Surrogate-model predictions

Formula & Symmetry & System & Theory & Result \\
\hline
low quartz (silicon dioxide) & - & Ge–Fe complex (Ge_{Si}–Fe_{Si}) & ML-DFT-HSE06 & E_bind for Fe_{Si}′ + Ge_{Si}′ -> (Fe_{Si}-Ge_{Si})′′ (> 0 is attractive) -0.54 eV \\
monoclinic hafnium dioxide & - & Sc–N complex (Sc_{Hf}–N_{O}) & surrogate DFT-HSE06 & E_bind for N_{O}^•• + Sc_{Hf}′ -> (N_{O}-Sc_{Hf})^• (> 0 is attractive) 0.81 eV \\
monoclinic ZrO2 & P21/c & Cl on O's site next to interstitial Fe & ML-predicted DFT-HSE06 & E_bind for neutral pair from neutral constituents (> 0 is attractive) 0.45 eV \\
4H-silicon carbide & P6_3mc & Al–Al complex (Al_{Si}–Al_{Si}) & ML-estimated DFT-HSE06 & E_bind for n-type limit, EF = Ec (> 0 is attractive) -0.52 eV \\
beta-silicon nitride & - & Zr–P complex (Zr_{Si}–P_{N}) & ML-estimated DFT-HSE06 & E_bind for P_{N}^•• + Zr_{Si}^× -> (P_{N}-Zr_{Si})^•• (> 0 is attractive) 0.92 eV \\
zinc-blende InP & F-43m & As on In's site next to C on P's site & ML-predicted DFT-HSE06 & E_bind for neutral pair from neutral constituents (> 0 is attractive) 1.49 eV \\